Surrogate-model predictions

Within ML-predicted HSE06, As on Si's site next to Te on Si's site in 3C-SiC (F-43m) is found to have a binding energy (positive if they attract) (As_Si(+1) + Te_Si(+2) → As_Si–Te_Si(+3)) of -0.95 eV.